Crystal, Space group, Case, Functional, Result
BaZnC2N4, Pbca, -, ML-r²SCAN+rVV10, predicted minimum direct band gap 4.12 eV
Mn24NiGe7Te32, R3m, -, ML-r²SCAN+rVV10, net magnetization 0.004 Bohr magnetons per atom
DyAgTe2, P212121, -, ML-r2SCAN, maximum energy harvesting figure of merit 0.43 GPa
Sr2TlSmF8, Pmmm, -, ML-r2SCAN, energy separation to the next conduction band 0.85 eV
Ir5Co2Zn2MgLa4, Cm, -, ML-r2SCAN, ε2^inter(1.25 eV) 32.5
Li9Sc6AlRh2O18, C2/m, -, ML-r²SCAN shifted to the HSE06 gap, threshold energy for direct absorption of 10 per micrometer 4.99 eV
V2Mg2O7, P4_2/ncm, -, ML-r²SCAN+rVV10, cohesion energy 5.79 eV per atom
Mg2Rh5Si3, Cmc21, -, ML-r2SCAN, R at λ = 550 nm 51.1 %
TaSnGaO6, P1, -, ML-r2SCAN, max. thickness-shear k² 2.0 %
CZr4N3, P6_3/mmc, -, ML-r2SCAN, real part of the dielectric function at 633 nm -9.5
Pd2RhBa8, Cm, -, ML-r2SCAN, ρλ product along the best axis 48.6 ×10⁻¹⁶ Ω m²
Zr4TeS11, Pm, -, ML-r2SCAN, vibrational contribution to the free energy at 50 K 40.2 meV per atom
SrFe2Se3, I-4, -, ML-r²SCAN+rVV10, energy separation to the next conduction band of the same spin 0.06 eV
NiBaSi, P2_13, -, ML-r2SCAN, mass density 5.55 g/cm3
Ba5Ti2Sb6, Pbam, -, ML-r²SCAN + spin-orbit coupling, valence-band spin splitting Δv 0.00 meV
Ba2BFeO6, Fm-3m, -, ML-HSE06, high-frequency polarizability α∞ 17.5 Å³ per formula unit
Y3Pt4Al7, C2/m, -, ML-r2SCAN, single-crystal elastic constant C44 67.5 GPa
Cs2LiAlSb2, Cmce, -, ML-r2SCAN, bulk modulus −V(∂P/∂V) 18 GPa
ReAs6P3Se9, P2_1/c, "neutral vacancy on the arsenic sublattice, As-rich limit", ML-r²SCAN+rVV10, defect formation energy without geometry optimisation 2.02 eV
Nb4Mo3V, Pmmm, -, ML-r2SCAN, width of the photon-energy range with hyperbolic dispersion 0.000 eV
HfCrMo, Amm2, -, ML-r2SCAN, rms electron group velocity at EF 2.51 ×10⁵ m/s
C14H11N2AmO11, P-6m2, -, ML-r²SCAN+rVV10 shifted to the HSE06 gap, threshold energy for direct absorption of 10 per micrometer 3.75 eV
MoAl4S, C2/m, -, ML-r2SCAN, unscreened Drude plasma energy 2.95 eV
Ga2Fe3V3, R3m, -, ML-r2SCAN, spin polarization at EF -4 %